Predictions of a model fitted to DFT for real and hypothetical materials (not simulated directly):

When orthorhombic GaSeCl (space group No. 58) is calculated with ML-r2SCAN+rVV10, the highest phonon frequency is 365 cm-1.

When tetragonal Ti2Au2Mg (space group No. 136) is calculated with ML-DFT-r2SCAN, the highest phonon frequency is 282 cm-1.

When Na3Nb3O6(BO3)2 (space group C2) is calculated with ML-DFT-r2SCAN, the highest phonon frequency is 1383 cm-1.

When rhombohedral BaLaTb3O7 (space group No. 167) is calculated with ML-DFT-r2SCAN, the highest phonon frequency is 627 cm-1.

We ran ML-r2SCAN+rVV10 on monoclinic HfMgZnBr8 (space group No. 13) and found that its highest phonon frequency is 297 cm-1.

We ran ML-DFT-r2SCAN on monoclinic cesium hydrogen sulfate and found that its highest phonon frequency is 3021 cm-1.

When orthorhombic zinc sulfate (space group No. 63) is calculated with ML-r2SCAN+U, the highest phonon frequency is 1270 cm-1.

We ran ML-r2SCAN+U+rVV10 on triclinic Sr7MnTe7O29 (space group No. 1) and found that its highest phonon frequency is 796 cm-1.

When Sr4P2O (space group I4/mmm) is calculated with ML-DFT-r2SCAN, the highest phonon frequency is 459 cm-1.

We ran ML-DFT-r2SCAN on monoclinic Sr2ZrSnO6 (space group No. 14) and found that its highest phonon frequency is 776 cm-1.

When tetragonal Ca2NiN2 (space group No. 139) is calculated with ML-DFT-r2SCAN, the highest phonon frequency is 837 cm-1.

When rhombohedral GdAu3F12 (space group No. 167) is calculated with ML-DFT-r2SCAN, the highest phonon frequency is 664 cm-1.

We ran ML-DFT-r2SCAN on tetragonal KCuO (space group No. 139) and found that its highest phonon frequency is 649 cm-1.

We ran ML-DFT-r2SCAN on Hf4ScInF22 (space group Ibam) and found that its highest phonon frequency is 688 cm-1.

When orthorhombic nickel selenate (space group No. 63) is calculated with ML-r2SCAN+U, the highest phonon frequency is 951 cm-1.

We ran ML-DFT-r2SCAN on tetragonal Sm2Zr2O5S2 (space group No. 139) and found that its highest phonon frequency is 902 cm-1.

When hexagonal Zr5CuSb3 (space group No. 193) is calculated with ML-DFT-r2SCAN, the highest phonon frequency is 255 cm-1.

We ran ML-r2SCAN+U on orthorhombic LiNiF3 (space group No. 62) and found that its highest phonon frequency is 588 cm-1.

When trigonal SrCoSi3Ge4H10 (space group No. 156) is calculated with ML-DFT-r2SCAN, the highest phonon frequency is 2323 cm-1.

When hexagonal KVS2 (space group No. 194) is calculated with ML-DFT-r2SCAN, the highest phonon frequency is 385 cm-1.

We ran ML-DFT-r2SCAN on cubic cesium calcium fluoride (space group No. 221) and found that its highest phonon frequency is 461 cm-1.

We ran ML-DFT-r2SCAN on triclinic BaRaNbF8 (space group No. 1) and found that its highest phonon frequency is 592 cm-1.

When monoclinic Ag2ZnGeTeS3 (space group No. 8) is calculated with ML-DFT-r2SCAN, the highest phonon frequency is 377 cm-1.

When monoclinic Mg2Ta3Ga2Se2N4 (space group No. 12) is calculated with ML-DFT-r2SCAN, the highest phonon frequency is 745 cm-1.